Na(110) on BiTaO4(010); ML-r2SCAN+rVV10 (remark: this method failed a lab check); work of separation: 1.35 J/m²
C2/m TaAs2(100) on F-43m SiC(110); ML-r2SCAN+rVV10 with HSE06 band edges (remark: this method failed a lab check); electron barrier: 0.49 eV
film of CaY on HfSiO4; ML-r2SCAN (remark: a learned potential made the glass); unrelaxed work of separation: 3.00 J/m²
monoclinic Y2Ru2Pb2N in C2/m; ML-r2SCAN; plasma frequency: 3.23 eV
tetragonal Sc5Zn4Sr in P4/mmm; ML-r2SCAN; plasma frequency: 3.25 eV
SmPd4Ag5 in P4/mmm; ML-r2SCAN; shear modulus: 36.0 GPa
LiTl(100) deposited on cubic GeTe(100); ML-r2SCAN+rVV10 with HSE06 band edges (remark: this method failed a lab check); electron barrier: 0.17 eV
orthorhombic Ni4Cu in Immm; ML-r2SCAN+rVV10, quasi-harmonic to first order; mean linear thermal expansion at 300 K by r2SCAN: 11.6 10⁻⁶/K
Al0.0625Ga0.9375N/Cd0.125Zn0.875O on In0.375Al0.625N(0001); ML-HSE06 + spin-orbit coupling (remark: this method failed a lab check); electron barrier from the first layer into the second: -0.63 eV
monoclinic Na2PbIn2O6 (001) surface in C2/m; ML-r2SCAN; ionization energy: 3.88 eV
triclinic HgZnMnF6 in P-1; ML-r2SCAN+U and HSE06; electronic permittivity: 2.57
tetragonal Hf2Nb2PdPt3 in I4mm; ML-r2SCAN; phonon-limited resistivity at 300 K: 16.5 μΩ cm
Ca2RbRuO6 in R3, at 300 K; ML-r2SCAN; isotopically pure lattice thermal conductivity: 2.60 W/(m K)
orthorhombic LiSi3N4 in Pbcn; ML-QSGW; predicted band gap: 6.79 eV
orthorhombic Y3Pt3Zn in Cmcm; ML-r2SCAN; plasma frequency: 3.34 eV
Os2Al2Si in I4/mmm, (103) surface; ML-RPBE; adsorption energy of C by RPBE: 2.09 eV
trigonal Mg2ZnCdSe4 (0001) surface in P3m1; ML-r2SCAN+rVV10; ionization energy: 5.99 eV
rhombohedral CsRhSe2 (02-21) surface in R-3m; ML-r2SCAN+rVV10; ionization energy: 3.34 eV
Nb4WIr3 in I4/mmm, (103) surface; ML-r2SCAN; work function: 4.11 eV
tetragonal Mn4Ga7Cu in I4mm; ML-r2SCAN, quasi-harmonic to first order; mean linear thermal expansion at 300 K by r2SCAN: 18.9 10⁻⁶/K
a-Ge0.63Te0.37; ML-r2SCAN+rVV10 (remark: a learned potential made the glass); Young's modulus: 40.8 GPa
monoclinic KCoF4 in P2_1/c; ML-r2SCAN+U (remark: without LO-TO splitting); highest zone-center phonon frequency: 597 cm-1
Mg3Al2Re6Sn3IrC2 in C2; ML-r2SCAN; plasma frequency: 2.28 eV
LaI2 in bilayer form; ML-r2SCAN+rVV10 (remark: this method failed a lab check); work of separation: 0.211 J/m²